Machine-learning estimates for materials that may not exist

monoclinic Bi(OH)2Br in P2_1/m; ML-r²SCAN+rVV10 (remark: without LO-TO splitting); maximum zone-center phonon frequency (no LO-TO splitting) 3732 cm^-1
BaAl2Si2 in P-3m1; ML-DFT (r2SCAN); B0 58 GPa
monoclinic BaMg2CaTe4 in P2/m; ML-r²SCAN+rVV10 (remark: without LO-TO splitting); maximum zone-center phonon frequency (no LO-TO splitting) 236 cm^-1
amorphous Hf72Ti15Si13 oxide; ML-r²SCAN+rVV10 (remark: a learned potential made the glass); Young modulus 133 GPa
rhombohedral Ga2Mo3O12 in R-3c; ML-r²SCAN+U and HSE06; ε_inf 3.1
I4_1/amd YSi2(001) on a R-3m ScAlCO(01-12) substrate; ML-r²SCAN+rVV10 with HSE06 band edges (remark: this method failed a lab check); φBn 0.6 eV
amorphous Si76Zr14B10 oxynitride with 38% N; ML-r²SCAN+rVV10 (remark: a learned potential made the glass); Young modulus 119 GPa
rhombohedral BaSrTe2 in R-3m; ML-r²SCAN+rVV10 (remark: without LO-TO splitting); maximum zone-center phonon frequency (no LO-TO splitting) 139 cm^-1
R-3m SnSb2Te4(0001)/P4_2/nmc ZrO2(100); ML-r²SCAN+rVV10 (remark: this method failed a lab check); interfacial work of separation 0.4 J m⁻²
amorphous Nb69Al31 oxide; ML-r²SCAN+rVV10 (remark: a learned potential made the glass); Young modulus 80 GPa
monoclinic Rb2Hg2PdBr8 in C2/m; ML-r²SCAN and r²SCAN+rVV10; ε_inf 3.9
Pm-3m ScF3(110)/R-3c Al2O3(01-12) heterointerface; ML-r²SCAN+rVV10 with HSE06 band edges; valence band discontinuity ΔEv (positive if higher in ScF3) -2.3 eV